Estimates from a network trained on simulations (not simulated directly).

tetragonal AlZr$_{2}$NiN$_{4}$ (No. 123) by ML-r2SCAN meta-GGA → E(lowest non-FM order) − E(FM) -2 meV per magnetic atom
cubic AgMnS$_{2}$ (No. 227) by ML-r2SCAN meta-GGA → DOS at the Fermi level 0.34 per eV per atom
P42/m PdS(001) on Fm-3m Pd(100) by ML-r2SCAN+rVV10 → shortest film–substrate distance 2.3 Å
orthorhombic LuScAl$_{2}$O$_{6}$ (No. 31) by ML-r2SCAN + SOC → valence-band spin-splitting coefficient α 0.074 eV Å
monoclinic Mn$_{4}$Zn$_{3}$AgB$_{2}$F$_{26}$ (No. 12) by ML-r2SCAN+U shifted to the HSE06 gap → photon energy at which the direct absorption coefficient reaches 10 μm⁻¹ 2.9 eV
orthorhombic Zn$_{5}$In$_{2}$ (No. 66) by ML-r2SCAN meta-GGA → DOS at the Fermi level 0.31 per eV per atom
orthorhombic HfMoO$_{5}$ (No. 62) by ML-r2SCAN meta-GGA → energy separation ΔE to the next valence band 0.00 eV
tetragonal RbNdSiS$_{4}$ (No. 115) by ML-r2SCAN+rVV10 → ZPE 41 meV per atom